None of the values below was calculated or measured; each is a machine-learned estimate of what the named method would yield. Some random noise has been added.

Density functional theory with ML-r2SCAN puts the impurity-modified work of separation for a layer of CuPd(110) on a substrate of rutile-type GeO2(110) with B at 0.38 monolayer coverage sandwiched between them (remark: not checked against measurements) at 1.4 J/m².
[ML-r2SCAN+rVV10] The relaxed interfacial work of separation for a film of W(110) on Ni2Si(210) (Co2Si structure) with 5.6e14 Cl atoms per square centimetre at the interface (remark: this method has passed no lab check, and failed one on pairs that react) is 0.4 J/m².
For Bi(0001) in contact with Ta-ended TaB2(0001) (aluminium diboride structure) across an interface containing a sheet density of 5.7e14 C atoms per cm² (remark: this method has passed no lab check, and failed one on pairs that react), the separation energy per unit area (after relaxation, impurity kept on the side that minimizes the energy) expected from ML-r2SCAN+rVV10 is about 1.3 J/m2.
For the relaxed film-substrate work of separation for the interface between Nb(110) and scheelite-type LiYF4(101) containing 3.3e14 H atoms per square centimetre (remark: not checked against measurements), the ML-r2SCAN value is 0.4 J/m2.
Note on an overlayer of V(110) on bixbyite-type Y2O3(110) with 6.3e14 atoms/cm² of O at the buried interface (remark: this method failed a lab check: a work of adhesion's change between two substrates): relaxed adhesion energy (work per area to split the interface, minimized over which surface keeps the impurity) with ML-r2SCAN+rVV10 is 1.58 J/m2.
With exchange and correlation described by ML-r2SCAN, the relaxed work of separation (cost per unit area of detaching the film, with the impurity on the more favourable face) for an interface holding N at 9.0 atoms per nm² between Ce(111) and rock salt-type ZrC(001) (remark: not checked against measurements) is 1.2 J/m².
Density functional theory with ML-r2SCAN puts the separation energy per unit area (after relaxation, impurity kept on the side that minimizes the energy) for LiTaO3(10-10) (lithium niobate structure) covered first with F impurities at 2.8e14 cm⁻² and then with Rh(111) (remark: not checked against measurements) at about 1.0 J/m2.
Question: For rock salt-type SrO(001) covered first with a sheet density of 1.1e15 P atoms per cm² and then with Ru(0001) (remark: this method failed a lab check: a work of adhesion's change between two substrates), what is the relaxed work of adhesion in ML-r2SCAN+rVV10? Answer: 0.8 J/m2.
The ML-r2SCAN prediction for the relaxed work of adhesion of Al(001) on aluminium diboride-type MgB2(10-11) with 5.9 atoms/nm² of B where the two meet (remark: not checked against measurements) is 1.95 J/m².
If ML-r2SCAN is used for the W(110)/ZrO2(110) (polar orthorhombic hafnia structure) stack with H at an areal density of 5.4 nm^-2 between the layers (remark: not checked against measurements), the resulting interfacial work of separation is 1.26 J/m².
Modelling an interface holding 11.4 atoms/nm² of Cl between Pt(001) and zircon-type ZrSiO4(100) (remark: not checked against measurements) with ML-r2SCAN, one finds that the relaxed separation energy per unit area is about 0.08 J/m2.
The ML-r2SCAN+rVV10 film-substrate work of separation (including relaxation, with the impurity remaining on the surface where it is more stable) for Ir(001) on RuB2(110) (ruthenium diboride structure) with O impurities at 1.0e15 cm⁻² where the two meet (remark: this method has passed no lab check, and failed one on pairs that react) is about 1.2 J/m².
The ML-r2SCAN+rVV10 data give the relaxed work of separation (cost per unit area of detaching the film, with the impurity on the more favourable face) for Au(001)/rutile-type IrO2(100) with 4.7e14 atoms/cm² of Ti between film and substrate (remark: this method has passed no lab check, and failed one on pairs that react) as 1.74 J/m².
ML-r2SCAN puts the relaxed interfacial work of separation for W(110) deposited over a sheet density of 9.3e14 Cl atoms per cm² on monazite-type LaPO4(010) (remark: not checked against measurements) at about 0.0 J/m².
Estimated relaxed separation work (lower of the values for leaving the impurity on the film or on the substrate) for the Pt(111)-on-baddeleyite-type HfO2(001) interface carrying 9.5e14 S atoms per square centimetre (remark: this method failed a lab check: a work of adhesion's change between two substrates) (ML-r2SCAN+rVV10): 0.5 J/m2.
The value we adopt for the ML-r2SCAN+rVV10 relaxed adhesion energy (work per area to split the interface, minimized over which surface keeps the impurity) of Cr(110) on HfO2(111) (baddeleyite structure) with 4.1e14 atoms/cm² of C between them (remark: this method failed a lab check: a work of adhesion's change between two substrates) is 1.17 J/m2.
For Ti-ended Mn5Si3-type Ti5Si3(0001) coated with W(110), with B at 6.3 atoms per nm² at the boundary (remark: not checked against measurements), the relaxed work of separation (cost per unit area of detaching the film, with the impurity on the more favourable face) expected from ML-r2SCAN is 4.81 J/m².
The work of separation (relaxed separated slabs minus the joined interface, per unit area, with the impurity on its preferred side) obtained with ML-r2SCAN+rVV10 for the Ru(0001)/Zr-ended orthorhombic perovskite-type CaZrO3(010) interface after the addition of 7.3 atoms/nm² of H (remark: this method failed a lab check: a work of adhesion's change between two substrates) is 1.1 J/m².
